Surrogate-model predictions

Task: estimate the ML-r²SCAN+rVV10 result for P-4m2 Ga2AsP(112) [zincblende (110)] on P-4m2 AlGaAs2(112) [zincblende (110)].
Answer: interface separation energy 1.89 J m-2

Task: estimate the ML-r²SCAN+rVV10 result for a tetragonal MnPd(001)/hexagonal thulium(0001) stack.
Answer: interface separation energy 3.26 J m-2

Q: What does ML-r²SCAN+rVV10 give for the Al2SiO5(001)/chromium(110) interface (remark: this method failed a lab check: a work of adhesion's change between two substrates)?
A: The work of interfacial separation per unit area is 1.56 J m-2.

Q: What does ML-r²SCAN+rVV10 give for P63/mmc Tb(0001) on Im-3m Nb(110)?
A: The interface separation energy is 3.11 J m-2.

Q: What does ML-r²SCAN+rVV10 give for P63/mmc Co(10-10) on Im-3m W(111)?
A: The interface separation energy is 5.94 J m-2.

Task: estimate the ML-r²SCAN+rVV10 result for a hexagonal cadmium(10-10)/monoclinic lanthanum disilicate (001) stack (remark: this method failed a lab check: work of separation).
Answer: interface separation energy 0.63 J m-2

Q: What does ML-r²SCAN+rVV10 give for a monoclinic Pd7Se2(001)/orthorhombic Ge2ON2(100) stack (remark: this method failed a lab check: work of separation)?
A: The interface separation energy is 2.3 J m-2.

Q: What does ML-r²SCAN+rVV10 give for a cubic ZrIr3(111)/ε-ZnO2H2(010) stack (remark: this method failed a lab check: work of separation)?
A: The interface separation energy is 1.82 J m-2.

Task: estimate the ML-r²SCAN+rVV10 result for a hexagonal tungsten carbide (10-10)/zinc-blende aluminum antimonide (100) stack (remark: this method failed a lab check: work of separation).
Answer: interface separation energy 2.49 J m-2

Task: estimate the ML-r²SCAN+rVV10 result for a cubic vanadium dihydride (111)/rhombohedral magnesium titanate (0001) stack (remark: this method failed a lab check: work of separation).
Answer: interface separation energy 1.47 J m-2

Q: What does ML-r²SCAN+rVV10 give for an orthorhombic SrNbO3(100)/antifluorite magnesium silicide (110) stack (remark: this method failed a lab check: work of separation)?
A: The interface separation energy is 1.43 J m-2.

Task: estimate the ML-r²SCAN+rVV10 result for a hexagonal AuSn(10-11)/orthorhombic Na2PtO2(010) stack (remark: this method failed a lab check: work of separation).
Answer: interface separation energy 1.04 J m-2

Task: estimate the ML-r²SCAN+rVV10 result for a cubic rubidium sulfide (111)/cubic indium antimonide (111)A stack.
Answer: interface separation energy 0.39 J m-2

Q: What does ML-r²SCAN+rVV10 give for a fcc palladium(111)/rhombohedral KDyS2(10-14) stack (remark: this method failed a lab check: work of separation)?
A: The interface separation energy is 1.5 J m-2.

Task: estimate the ML-r²SCAN+rVV10 result for the bismuth oxide (010)/cobalt(0001) interface (remark: this method failed a lab check: a work of adhesion's change between two substrates).
Answer: work of interfacial separation per unit area 1.15 J m-2

Task: estimate the ML-r²SCAN+rVV10 result for a hexagonal zirconium diboride (11-20)/hexagonal cobalt(0001) stack.
Answer: interface separation energy 3.95 J m-2

Q: What does ML-r²SCAN+rVV10 give for P63/mmc Ho(10-10) on R-3m NaErS2(0001) (remark: this method failed a lab check: work of separation)?
A: The interface separation energy is 1.26 J m-2.

Task: estimate the ML-r²SCAN+rVV10 result for a cubic copper niobium selenide (110)/rhombohedral lanthanum aluminate (10-14) stack.
Answer: interface separation energy 0.9 J m-2

Q: What does ML-r²SCAN+rVV10 give for Pm-3m HoHg(100) on Fm-3m CaS(100) (remark: this method failed a lab check: work of separation)?
A: The interface separation energy is 1 J m-2.

Q: What does ML-r²SCAN+rVV10 give for a cubic rubidium auride (100)/cubic lithium selenide (110) stack?
A: The interface separation energy is 0.6 J m-2.

Task: estimate the ML-r²SCAN+rVV10 result for an orthorhombic BiTi8O7(010)/monoclinic hexaindium heptasulfide (001) stack (remark: this method failed a lab check: work of separation).
Answer: interface separation energy 0.95 J m-2

Task: estimate the ML-r²SCAN+rVV10 result for a cubic titanium nitride (100)/cubic barium zirconate (100) stack (remark: this method failed a lab check: work of separation).
Answer: interface separation energy 2.45 J m-2

Q: What does ML-r²SCAN+rVV10 give for Fm-3m PbTe(100) on Pnma MgB4(101)?
A: The interface separation energy is 1.4 J m-2.

Task: estimate the ML-r²SCAN+rVV10 result for a CsCl-type PrHg(110)/cubic ruthenium monosilicide (110) stack (remark: this method failed a lab check: work of separation).
Answer: interface separation energy 2.83 J m-2

Q: What does ML-r²SCAN+rVV10 give for a cubic BaNbO3(110)/cubic LaMg(110) stack?
A: The interface separation energy is 2.36 J m-2.

Task: estimate the ML-r²SCAN+rVV10 result for Im-3m Mo(110) on I-42d CuGaS2(110) (remark: this method failed a lab check: work of separation).
Answer: interface separation energy 2.47 J m-2

Q: What does ML-r²SCAN+rVV10 give for Ima2 Ba2In2O5(100) on Pm-3m KMgF3(100)?
A: The interface separation energy is 0.92 J m-2.

Q: What does ML-r²SCAN+rVV10 give for P63mc CdSe(10-10) on P21/c XeF3(10-1)?
A: The interface separation energy is 0.36 J m-2.

Q: What does ML-r²SCAN+rVV10 give for a rhombohedral LiPb(01-12)/cubic Ta3Al2C(110) stack?
A: The interface separation energy is 1.98 J m-2.

Q: What does ML-r²SCAN+rVV10 give for Pnma SrNbO3(010) on R32 Ni3Se2(10-11)?
A: The interface separation energy is 1.64 J m-2.

Q: What does ML-r²SCAN+rVV10 give for a D03 triiron silicide (110)/fcc copper(110) stack?
A: The interface separation energy is 3.37 J m-2.

Task: estimate the ML-r²SCAN+rVV10 result for a pyrochlore bismuth ruthenate (100)/AuCu3-type TmIn3(100) stack.
Answer: interface separation energy 3.41 J m-2